Machine-learned estimates follow: all values approximate what the named method would give, and none is a calculation or measurement. Some random noise has been added.

Going by ML-predicted r²SCAN, the interfacial dopant segregation energy for Al substituting for Si at the boundary between SiGe(100) and a film of VGe2 (remark: an idealized interface) should be -0.7 eV.
When the N_Si substitutional defect where a-Y0.8Al0.2O1.5 meets Si(100) (remark: an idealized interface; a learned potential made the glass) is treated with ML-predicted r²SCAN, the segregation energy (dopant energy at the best interface site minus that inside the semiconductor) is -2.3 eV.
Estimated dopant segregation energy (best interface site relative to the semiconductor interior, negative if the interface is preferred) for the B-on-Si substitution at the Si(111) face beneath a layer of NbNi3 (remark: an idealized interface) (ML-predicted r²SCAN): about -0.65 eV.
The ML-predicted r²SCAN segregation energy for an extra W atom between lattice sites located at the Si(100)/ScNiGa2 boundary (remark: an idealized interface) is about -2.73 eV.
As for a single Ni interstitial at the plane of contact between TaSi2 (CrSi2 type) and Ge(111) (remark: an idealized interface), the best-site segregation energy (interface minus semiconductor interior) with ML-predicted r²SCAN comes out at about -1.7 eV.
The entry for one Co atom in an interstitial position located at the Si(110)/CaSi (CrB type) boundary (remark: an idealized interface) records the ML-predicted r²SCAN segregation energy per dopant atom as -1.8 eV.
If ML-predicted r²SCAN is used for a single Pt interstitial placed at the Lu5Si3-on-Ge(100) interface (remark: an idealized interface), the resulting bulk-to-interface transfer energy (dopant energy at the best interface site minus that in the semiconductor) is -3.8 eV.
With the ML-predicted r²SCAN functional, the interfacial segregation energy for a substitutional Al atom at an interface site in the a-Sc0.8Y0.2O1.5/Si(100) stack (remark: an idealized interface; a learned potential made the glass) works out to about -0.10 eV.
Within the ML-predicted r²SCAN approximation, the segregation energy per atom (most stable interface position minus a position inside the semiconductor) for an extra Pt atom between lattice sites at an interface site in the Pt2Si/Si(111) stack (remark: an idealized interface) takes the value about -1.3 eV.
With ML-predicted r²SCAN, the segregation energy per atom (most stable interface position minus a position inside the semiconductor) for Ge occupying one Si site sitting between the V3Ge film and the Si(100) surface (remark: an idealized interface) is about 0.2 eV.
Question: For Sb substituting for Si at an interface site in the a-HfO1.22N0.52/SiGe(100) stack (remark: an idealized interface; a learned potential made the glass), what is the segregation energy (dopant energy at the best interface site minus that inside the semiconductor) in ML-predicted r²SCAN? Answer: -0.2 eV.
Next is an interface between ScCu and Ge(110) containing interstitial Hf (remark: an idealized interface), where ML-predicted r²SCAN puts the best-site segregation energy at -3.45 eV.
The segregation energy that ML-predicted r²SCAN assigns to an interstitial vanadium atom at the plane of contact between a-In0.9P0.1O1.6 and Si(100) (remark: an idealized interface; a learned potential made the glass) is about -3.28 eV.
If ML-predicted r²SCAN is used for one C atom in an interstitial position at the interface of Ge(110) with an overlayer of IrGe (remark: an idealized interface), the resulting interfacial segregation energy is -2.31 eV.
The segregation energy (negative when the best interface site is more stable than a site inside the semiconductor) that ML-predicted r²SCAN assigns to the Cu_i defect sitting between the GdSi film and the Si(110) surface (remark: an idealized interface) is -1.69 eV.
[ML-predicted r²SCAN] The bulk-to-interface transfer energy (dopant energy at the best interface site minus that in the semiconductor) for the PtGa2/SiGe(110) interface with substitutional Sn on the Si site (remark: an idealized interface) is -0.33 eV.
The predicted segregation energy (energy change on moving the dopant from inside the semiconductor to its most stable interface site) for a substitutional Mg atom at the junction of PtTe2 and Si(110) (remark: an idealized interface), using ML-predicted r²SCAN, is -3.2 eV.
